Machine-learning estimates, not calculations

ScAl3N4(010) [wurtzite (11-20)] deposited on MnF2(101) by ML-r2SCAN+rVV10 => work of separation 2.15 J/m²
P4/mbm Mo3B2(100) on Fd-3m ZnRh2O4(100) by ML-r2SCAN+rVV10 (remark: this method failed a lab check: work of separation) => work of separation 4.88 J/m²
Fm-3m HfC(100) on Pnma TiSi(001) by ML-r2SCAN+rVV10 => work of separation 2.42 J/m²
Nb3Ge(110) deposited on ZnSnSb2(110) by ML-r2SCAN+rVV10 (remark: this method failed a lab check: work of separation) => work of separation 2.91 J/m²
Ni3Si(110) deposited on TiSi2(010) (Fddd) by ML-r2SCAN+rVV10 => work of separation 4.23 J/m²
Pd(110) deposited on CaTiO3(100) by ML-r2SCAN+rVV10 (remark: this method failed a lab check: work of separation) => work of separation 1.37 J/m²
Zr2Si(211) deposited on Sm(0001) by ML-r2SCAN+rVV10 => work of separation 2.55 J/m²
Ag(111) deposited on RbO(001) by ML-r2SCAN+rVV10 (remark: this method failed a lab check: work of separation) => work of separation 0.43 J/m²
InOF(101) deposited on cubic GeTe(110) by ML-r2SCAN+rVV10 => work of separation 0.6 J/m²
Ba5Nb4O15(0001) deposited on Ba3V2O8(0001) by ML-r2SCAN+rVV10 => work of separation 1.53 J/m²
P63/mmc Hf2S(0001) on Fm-3m PbSe(100) by ML-r2SCAN+rVV10 (remark: this method failed a lab check: work of separation) => work of separation 2.74 J/m²
Co2AlSi2(0001) deposited on cubic ZnS(111)A by ML-r2SCAN+rVV10 (remark: this method failed a lab check: work of separation) => work of separation 1.17 J/m²
Pm-3m Pd3Sn(100) on P42/mnm IrO2(110) by ML-r2SCAN+rVV10 => work of separation 2.18 J/m²
Pnma Pd3B(001) on Fm-3m Au(111) by ML-r2SCAN+rVV10 => work of separation 2.47 J/m²
P4/mmm TiAlN2(001) [rock salt (100)] on Fm-3m LaMg3(110) by ML-r2SCAN+rVV10 => work of separation 1.7 J/m²
cubic SrZrO3(100) deposited on LaN(100) by ML-r2SCAN+rVV10 => work of separation 1.33 J/m²
CsCl(110) deposited on NaBr(110) by ML-r2SCAN+rVV10 => work of separation 0.58 J/m²
film of Pt3Sn(111) on LaPO4(001) (monazite type) by ML-r2SCAN+rVV10 (remark: this method failed a lab check: a work of adhesion's change between two substrates) => work of separation 0.74 J/m²
ScSi(001) deposited on GaGeTe(0001) by ML-r2SCAN+rVV10 (remark: this method failed a lab check: work of separation) => work of separation 0.47 J/m²
P42/n Zr3Si(110) on F-43m ZnS(110) by ML-r2SCAN+rVV10 (remark: this method failed a lab check: work of separation) => work of separation 2.47 J/m²
Fd-3m ScNi2(110) on Pm-3m LaPb3(100) by ML-r2SCAN+rVV10 => work of separation 2.66 J/m²
P42/mnm RuO2(100) on P63/mmc Ti3SiC2(10-12) by ML-r2SCAN+rVV10 => work of separation 4.48 J/m²
Pt3Ge(101) deposited on HfIr3(111) by ML-r2SCAN+rVV10 => work of separation 4.71 J/m²
CuInTe2(110) deposited on BiAlO3(11-20) by ML-r2SCAN+rVV10 => work of separation 0.88 J/m²
Ra(100) deposited on HfGe2(010) by ML-r2SCAN+rVV10 => work of separation 1.62 J/m²
Fe3Si(110) deposited on cubic La2O3(110) by ML-r2SCAN+rVV10 (remark: this method failed a lab check: work of separation) => work of separation 1.46 J/m²
Fe2B(211) deposited on YbIn(100) by ML-r2SCAN+rVV10 => work of separation 2.5 J/m²
Cr3C(010) deposited on K2Se(110) by ML-r2SCAN+rVV10 (remark: this method failed a lab check: work of separation) => work of separation 1.22 J/m²
WN(10-10) deposited on MgAu(110) by ML-r2SCAN+rVV10 => work of separation 1.35 J/m²
P42/mnm CrO2(110) on I4/mmm VNi3(101) by ML-r2SCAN+rVV10 => work of separation 3.98 J/m²
Pmmn RuB2(100) on Fm-3m Li2S(111) by ML-r2SCAN+rVV10 (remark: this method failed a lab check: work of separation) => work of separation 0.83 J/m²
LaGa2(10-12) deposited on ScPd3(100) by ML-r2SCAN+rVV10 => work of separation 2.87 J/m²